Machine-learning estimates, not calculations

With ML-predicted HSE06, we obtain for Y on Hf's site next to interstitial N in monoclinic HfO2 [P21/c] a binding energy when E_F lies at mid-gap of -0.03 eV.

Calculations on the Sn interstitial, q = +1 in 4H-SiC with estimated r2SCAN yield a kinetic barrier to long-range diffusion of 3.19 eV.